Properties predicted by machine learning for possibly hypothetical materials (not first-principles results):

| crystal | space group | system | functional | remark | result |
|---|---|---|---|---|---|
| LaGa0.25Sc0.75O3/KTaO3 heterostructure on a (001) SrTiO3 substrate | - | - | an ML model of a dielectric-dependent hybrid with spin–orbit coupling | this method failed a lab check | valence band discontinuity ΔE_v (positive if higher in LaGa0.25Sc0.75O3) 0.25 eV |
| Li9TbAl7Cu2 | P6/mmm | - | ML-r2SCAN | - | compression modulus 54 GPa |
| P63/mmc Ru(10-10) on P6222 TaGe2(10-10) | - | - | ML-r²SCAN+rVV10 | this method failed a lab check | separation work 4.58 J/m2 |
| Ba5Bi2S2(100) surface | Cmc21 | - | an ML model of the study of adsorption in HSE06+D4 (starting from r²SCAN+rVV10's structures) | - | HSE06-D4 E_ad of O -0.49 eV |
| MgSc2SnN4 | I-42m | - | ML-r2SCAN | - | formation enthalpy -1.15 eV atom⁻¹ |
| Al2GaCoGe12Pd15 | P63cm | - | ML-r2SCAN | - | shear modulus μ 50 GPa |
| SrTi2O4 | Cmcm | Sr migration by the vacancy mechanism, charge: 2, path: the easiest | ML-r²SCAN+U on a learned potential's paths | - | activation barrier for hopping 1.89 eV |
| Nb2CrPt9 | P4/m | (121) surface | ML-RPBE | - | E_ads(O) from RPBE -0.41 eV |
| Hg2SnS4 | P-4 | (001) surface | ML-r²SCAN+rVV10 | - | VBM depth below vacuum 6.12 eV |
| Ti3Nb2Pd(101) surface | P4/mmm | - | ML-RPBE | - | E_ads(N) from RPBE -2.74 eV |
| cubic YB12 (110) deposited on orthorhombic PtO2 (100) | - | - | ML-r²SCAN+rVV10 with HSE06 band edges | this method failed a lab check | Schottky barrier height for electrons 0.99 eV |
| monolayer MoSSe (Se side down) contacted by Pb (110) | - | - | ML-r²SCAN+rVV10 with HSE06 band edges | this method failed a lab check | Schottky barrier height for electrons 0.55 eV |